Machine-learning estimates, not calculations

Task: estimate the estimated r²SCAN+rVV10 result for P-3m1 Ag2F(01-11) on Pnnm RuSb2(010) (remark: this method failed a lab check: work of separation).
Answer: W<sub>sep</sub> 1.23 J/m^2

Task: estimate the estimated r²SCAN+rVV10 result for C2/m CuAl(001) on Fm-3m YSb(100).
Answer: W<sub>sep</sub> 1.6 J/m^2